Approximate values from a learned model for materials that may not exist (not first-principles results)

Formula & Space group & Theory & d ln μ/d ln V of the magnetic moment μ \\
\hline
tetragonal CuCrTiO₄ & P4̄m2 & ML-r²SCAN+U & 0.2 \\
hexagonal MnFeCo₅ & P6₃/mmc & ML-r2SCAN & 0.5 \\
orthorhombic Mg₂FeO₂(GaO₃) & Pbam & ML-r²SCAN+U & 0.1 \\
tetragonal Zr₃Bi₂P₁₃Ru₃ & P4/mmm & ML-r2SCAN & 2.9 \\
Mn3Co4Al & Fmmm & ML-r2SCAN & 0.7 \\
Sr2La2Hf2Te4RuO2 & C2/m & ML-r2SCAN & 1.4 \\
Cd2Mn3Sb2O2 & I4/mmm & ML-r2SCAN & 0.3 \\
orthorhombic Mn₅Al₅Cu₂Pt₆ & Immm & ML-r2SCAN & 0.5 \\
rhombohedral Ba₂NiGa & R3m & ML-r²SCAN+rVV10 & -1.0 \\
cubic Co₂TiGa & Fm3̄m & ML-r2SCAN & 1.9 \\
trigonal Sc₃Mn₆Al₃Cu₁₂Ni₁₀ & P31m & ML-r2SCAN & 0.6 \\